Estimates for ideal, clean interfaces

At the surrogate r2SCAN+rVV10 level, PrHg (110) grown on FeAs$_2$ (010) (remark: this method failed a lab check: work of separation) shows an interface separation energy of 2 J m⁻².
At the surrogate r2SCAN+rVV10 level, Mo (110) grown on Hf$_2$Si (211) shows an interface separation energy of 4.9 J m⁻².
According to surrogate r2SCAN+rVV10, Cu (100) grown on InGaAs$_2$ (100) [zincblende (110)] (remark: this method failed a lab check: work of separation) has an interface separation energy of 1.74 J m⁻².
According to surrogate r2SCAN+rVV10, Fe (110) grown on BaPd (010) has an interface separation energy of 1.47 J m⁻².
According to surrogate r2SCAN+rVV10, NbAs (001) grown on Ca$_2$SiO$_4$ (100) (remark: this method failed a lab check: work of separation) has an interface separation energy of 1.54 J m⁻².
According to surrogate r2SCAN+rVV10, Ta$_5$B$_6$ (010) grown on CdZnTe$_2$ (100) [zincblende (110)] (remark: this method failed a lab check: work of separation) has an interface separation energy of 1.25 J m⁻².
According to surrogate r2SCAN+rVV10, V$_3$S (101) grown on Ta$_2$N (10$\bar{1}$0) has an interface separation energy of 4.18 J m⁻².
According to surrogate r2SCAN+rVV10, Co (0001) on top of HfO$_2$ (101) (tetragonal zirconia type) (remark: this method failed a lab check: a work of adhesion's change between two substrates) has a work of interfacial separation per unit area of 1.41 J m⁻².
According to surrogate r2SCAN+rVV10, HfSe$_2$ (0001) grown on MgSb$_2$O$_6$ (001) has an interface separation energy of 0.32 J m⁻².
According to surrogate r2SCAN+rVV10, FeP$_2$ (010) grown on SbI$_3$ (0001) has an interface separation energy of 0.27 J m⁻².
According to surrogate r2SCAN+rVV10, cubic C (111) grown on Mg$_2$Si (110) has an interface separation energy of 3.6 J m⁻².
According to surrogate r2SCAN+rVV10, LuMg (100) grown on ScB$_2$ (11$\bar{2}$0) has an interface separation energy of 3.41 J m⁻².
According to surrogate r2SCAN+rVV10, ZrB$_2$ (10$\bar{1}$1) grown on BaS (100) (remark: this method failed a lab check: work of separation) has an interface separation energy of 1.42 J m⁻².
According to surrogate r2SCAN+rVV10, CsICl$_2$ (01$\bar{1}$2) grown on ε-GaSe (0001) has an interface separation energy of 0.16 J m⁻².
According to surrogate r2SCAN+rVV10, YTaO$_4$ (001) grown on AlN (11$\bar{2}$0) has an interface separation energy of 2.94 J m⁻².
At the surrogate r2SCAN+rVV10 level, hexagonal YSi$_2$ (10$\bar{1}$0) grown on Rh (110) shows an interface separation energy of 4.94 J m⁻².
According to surrogate r2SCAN+rVV10, Nb (110) on top of wurtzite-structured BeO (11$\bar{2}$0) (remark: this method failed a lab check: a work of adhesion's change between two substrates) has a work of interfacial separation per unit area of 1.32 J m⁻².
According to surrogate r2SCAN+rVV10, Ti$_2$AlC (0001) grown on Nb (111) has an interface separation energy of 3.86 J m⁻².
At the surrogate r2SCAN+rVV10 level, P6/mmm ScB2(10-11) on Im-3m V(110) shows an interface separation energy of 4.26 J m⁻².
At the surrogate r2SCAN+rVV10 level, C2/m CuAl(11-2) on Fd-3m ScNi2(111) shows an interface separation energy of 3.65 J m⁻².
At the surrogate r2SCAN+rVV10 level, Sr$_3$Ti$_2$O$_7$ (001) grown on Si (110) shows an interface separation energy of 1.26 J m⁻².
At the surrogate r2SCAN+rVV10 level, BaSnO$_3$ (110) grown on SrHfO$_3$ (001) shows an interface separation energy of 3.36 J m⁻².
At the surrogate r2SCAN+rVV10 level, P42/mnm MoO2(001) on Fm-3m PmPo(100) shows an interface separation energy of 1.84 J m⁻².
At the surrogate r2SCAN+rVV10 level, Cs (111) grown on HfB$_{12}$ (111) shows an interface separation energy of 1.18 J m⁻².